Neural-network predictions for real and hypothetical materials.

Calculations on LaCo3Au2 (space group P6/mmm) with ML-r²SCAN yield a mean interband ε2 from 800 to 2500 nm of 34.2. Calculations on Mg₃Mn₂ (space group P4/mmm) with ML-r²SCAN yield a mean interband ε2 from 800 to 2500 nm of 51.5. Calculations on Sr₂Au₃Ga (space group Pmm2) with ML-r²SCAN yield a mean interband ε2 from 800 to 2500 nm of 22.8. With ML-r²SCAN, we obtain for Sc₂Mg₃Ni₄ (space group P-3m1) a mean interband ε2 from 800 to 2500 nm of 33.8. With ML-r²SCAN, we obtain for Sr₃Mn₃In₇Pt (space group C2/m) a mean interband ε2 from 800 to 2500 nm of 41.0. Calculations on Sr₃Mn₇Sc₂ (space group R-3m) with ML-r²SCAN yield a mean interband ε2 from 800 to 2500 nm of 33.5. With ML-r²SCAN, we obtain for Ca₃Al₃Cu₃GePd (space group P-42₁m) a mean interband ε2 from 800 to 2500 nm of 31.6. Calculations on Ce₂HgGe₂ (space group P4/mbm) with ML-r²SCAN yield a mean interband ε2 from 800 to 2500 nm of 26.2. With ML-r²SCAN, we obtain for Hf₈In₂Co₂CN₃ (space group P-6m2) a mean interband ε2 from 800 to 2500 nm of 34.5. Calculations on Y₅AgZnBi (space group Fmmm) with ML-r²SCAN yield a mean interband ε2 from 800 to 2500 nm of 35.5. Calculations on La₃Mg₄Si₄ (space group Immm) with ML-r²SCAN yield a mean interband ε2 from 800 to 2500 nm of 19.4. With ML-r²SCAN, we obtain for Os₃InC (space group Pm-3m) a mean interband ε2 from 800 to 2500 nm of 21.9. Calculations on GaPt₂Rh (space group P4/mmm) with ML-r²SCAN yield a mean interband ε2 from 800 to 2500 nm of 30.1. With ML-r²SCAN, we obtain for BaPdB₆ (space group P4/mmm) a mean interband ε2 from 800 to 2500 nm of 13.2. With ML-r²SCAN, we obtain for Sc₆Ir₅Ca (space group Immm) a mean interband ε2 from 800 to 2500 nm of 49.5. With ML-r²SCAN, we obtain for MgTiPdP₂ (space group I-4m2) a mean interband ε2 from 800 to 2500 nm of 20.2. Calculations on Co₃Al₉Sn (space group P6₃/mmc) with ML-r²SCAN yield a mean interband ε2 from 800 to 2500 nm of 54.3. Calculations on La₂CaRu₄Ga₃ (space group P-4m2) with ML-r²SCAN yield a mean interband ε2 from 800 to 2500 nm of 37.8. Calculations on Sc₃CoNi₂Al₃ (space group P-62m) with ML-r²SCAN yield a mean interband ε2 from 800 to 2500 nm of 35.1. Calculations on NbCr2Ge2PPd6 (space group P-4m2) with ML-r²SCAN yield a mean interband ε2 from 800 to 2500 nm of 38.7. Calculations on Ga₃Rh₂Au (space group P4/mmm) with ML-r²SCAN yield a mean interband ε2 from 800 to 2500 nm of 38.4. Calculations on La₂Hf₂NbCo₆Mo₃ (space group P3m1) with ML-r²SCAN yield a mean interband ε2 from 800 to 2500 nm of 49.6. Calculations on HfSbAs (space group P4/nmm) with ML-r²SCAN yield a mean interband ε2 from 800 to 2500 nm of 18.8. With ML-r²SCAN, we obtain for NiSeSn (space group P4/nmm) a mean interband ε2 from 800 to 2500 nm of 24.8.